# ML estimates for real and hypothetical materials (not first-principles results)

Compound; Symmetry; System; Functional; Remark; Result
VNi2 on top of gallium phosphide (001); -; -; ML-r2SCAN; -; specific interfacial energy 0.51 J/m2
HfH2 on AlP(001); -; -; ML-r2SCAN; -; specific interfacial energy 0.83 J/m2
La5Cu28Ni21Ru3Pt14; F222; -; ML-r2SCAN; -; predicted bandgap energy 0.00 eV
Ca13In3Cu4Rh; P3; -; ML-r2SCAN; -; Drude plasma frequency 2.04 eV
InP0.5625Sb0.4375/Al0.5Ga0.5Sb on GaSb(001); -; -; ML-HSE06 + spin-orbit coupling; this method failed a lab check; barrier height for electrons going from InP0.5625Sb0.4375 to Al0.5Ga0.5Sb 0.84 eV
Pnma LaScO3(100) on Pmn21 AgCd2GaS4(100); -; -; ML-r²SCAN+rVV10; this method failed a lab check; separation work 1.04 J/m2
Ti2PtAl; P4/mmm; (211)-oriented surface; ML-r2SCAN; -; surface energy γ 1.97 J/m2
Al0.375Ga0.625As0.8125P0.1875/In0.125Ga0.875As0.75P0.25 heterojunction grown on Ge(110); -; -; ML-HSE06 + spin-orbit coupling; this method failed a lab check; barrier height for holes going from Al0.375Ga0.625As0.8125P0.1875 to In0.125Ga0.875As0.75P0.25 -0.20 eV